Neural-network predictions for possibly hypothetical materials (not first-principles results)

We ran ML-r²SCAN+rVV10 on the (10-2) facet of ordered Ba0.5Sr0.5La2EuBi [P1] and found that its work function is 2.73 eV.

We ran ML-DFT-r2SCAN on the (11-21) facet of YPt2Al3 [P6/mmm] and found that its work function is 4.19 eV.

When the (132) facet of Mg6PtZn5 [Cmmm] is calculated with ML-DFT-r2SCAN, the work function is 3.95 eV.

We ran ML-DFT-r2SCAN on the (001) facet of CaBe2Ge2-type HoIr2Si2 and found that its work function is 3.28 eV.